Crystal & Symmetry & Case & Method & Migration barrier E$_m$ [eV] \\
\hline
ScNiP & P-6m2 & Sc migration by the vacancy mechanism, path: the easiest & ML-r2SCAN on a learned potential's paths & 2.6 \\
W$_3$Al & Pm$\bar{3}$n & W hopping between interstitial positions, path: the easiest & ML-r2SCAN on a learned potential's paths & 0.5 \\
Nb$_3$Sn$_4$ & Immm & Sn vacancy (V$_{Sn}$) diffusion, path: the easiest & ML-r2SCAN on a learned potential's paths & 0.5 \\
Zn4SSe3 & R3m & Zn migration by the vacancy mechanism, charge: 2, path: the easiest & ML-HSE06 on a learned potential's paths & 1.2 \\
SrGa$_4$O$_7$ & C2/c & Sr vacancy (V$_{Sr}$) diffusion, ion charge: 2, path: the easiest & ML-r2SCAN on a learned potential's paths & 3.5 \\
Cr$_3$Al & P$\bar{3}$m1 & Cr hopping between interstitial positions, path: the easiest & ML-r2SCAN on a learned potential's paths & 0.5 \\
CaBa$_2$O$_3$ & R$\bar{3}$m & Ba vacancy (V$_{Ba}$) diffusion, ion charge: 2, path: the easiest & ML-r2SCAN on a learned potential's paths & 1.2 \\
(NO2)NbF6 & Cmmm & Nb migration by the vacancy mechanism, charge: 2, path: the easiest & ML-r2SCAN+rVV10 on a learned potential's paths & 2.1 \\
Ca2SnS4 & P-1 & S migration by the interstitial mechanism, path: the easiest & ML-r2SCAN+rVV10 on a learned potential's paths & 0.7 \\
tungsten diselenide & P$\bar{3}$m1 & Se vacancy (V$_{Se}$) diffusion, path: the easiest & ML-r2SCAN+rVV10 on a learned potential's paths & 1.5 \\
columbite manganese niobate & - & O vacancy (V$_{O}$) diffusion, ion charge: -2, path: the easiest & ML-r2SCAN+U on a learned potential's paths & 1.0 \\
nickel molybdate & P2/c & Ni vacancy (V$_{Ni}$) diffusion, ion charge: 2, path: the easiest & ML-r2SCAN+U on a learned potential's paths & 1.9 \\
Y$_7$Mg$_2$Sb$_9$Te$_{18}$S$_8$ & P2$_1$ & Te vacancy (V$_{Te}$) diffusion, ion charge: -2, path: the easiest & ML-HSE06 on a learned potential's paths & 0.9 \\
ZrSn$_2$ & Fddd & Sn hopping between interstitial positions, path: the easiest & ML-r2SCAN on a learned potential's paths & 0.1 \\
Sc$_{11}$Mn$_2$In$_3$Pt$_{16}$ & P4mm & Pt hopping between interstitial positions, path: the easiest & ML-r2SCAN on a learned potential's paths & 0.6 \\
CaMoO4 & I41/a & Ca migration by the vacancy mechanism, charge: 2, path: the easiest & ML-r2SCAN on a learned potential's paths & 2.0 \\
PbSnPt$_2$ & P4/mmm & Sn vacancy (V$_{Sn}$) diffusion, ion charge: 2, path: the easiest & ML-r2SCAN+rVV10 on a learned potential's paths & 1.3 \\
barium selenide & F$\bar{4}$3m & Ba vacancy (V$_{Ba}$) diffusion, ion charge: 2, path: the easiest & ML-r2SCAN+rVV10 on a learned potential's paths & 0.7 \\
Nb$_5$S$_4$ & I4/m & S vacancy (V$_{S}$) diffusion, path: the easiest & ML-r2SCAN on a learned potential's paths & 2.1 \\
RbRu$_2$O$_8$ & R$\bar{3}$m & O vacancy (V$_{O}$) diffusion, ion charge: -2, path: the easiest & ML-HSE06 on a learned potential's paths & 0.7 \\
strontium orthostannate & Pbam & Sr vacancy (V$_{Sr}$) diffusion, ion charge: 2, path: the easiest & ML-r2SCAN on a learned potential's paths & 0.7 \\
La$_3$YO$_6$ & Ia$\bar{3}$ & La hopping between interstitial positions, ion charge: 3, path: the easiest & ML-HSE06 on a learned potential's paths & 1.0 \\
Mo$_3$Al & Pm$\bar{3}$n & Mo hopping between interstitial positions, path: the easiest & ML-r2SCAN on a learned potential's paths & 0.4 \\
aluminium vanadate & I4$_1$/amd & Al vacancy (Va$_{Al}$) diffusion, ion charge: 3, path: the easiest & ML-HSE06 on a learned potential's paths & 1.7 \\
scandium(III) telluride & Fddd & Te vacancy (V$_{Te}$) diffusion, ion charge: -2, path: the easiest & ML-r2SCAN+rVV10 on a learned potential's paths & 1.7 \\
BaZn$_2$Al$_2$N$_4$ & P4/m & N hopping between interstitial positions, path: the easiest & ML-HSE06 on a learned potential's paths & 1.5 \\
BeSe & Fdd2 & Be migration by the interstitial mechanism, charge: 1, path: the easiest & ML-r2SCAN+rVV10 on a learned potential's paths & 0.4 \\
Hf$_2$ZnAs & P2$_1$/m & Zn hopping between interstitial positions, path: the easiest & ML-r2SCAN on a learned potential's paths & 0.4 \\
Y$_2$PdAg & P2$_1$/m & Y vacancy (V$_{Y}$) diffusion, path: the easiest & ML-r2SCAN on a learned potential's paths & 0.9 \\
Cs$_4$RbNp$_3$O$_{12}$ & Immm & Cs hopping between interstitial positions, ion charge: 1, path: the easiest & ML-HSE06 on a learned potential's paths & 0.3 \\
Sr7Hf(BO3)6 & R-3 & Sr migration by the vacancy mechanism, charge: 2, path: the easiest & ML-HSE06 on a learned potential's paths & 1.1 \\
potassium triniobate & P2$_1$/c & Nb vacancy (V$_{Nb}$) diffusion, ion charge: 2, path: the easiest & ML-r2SCAN on a learned potential's paths & 2.2 \\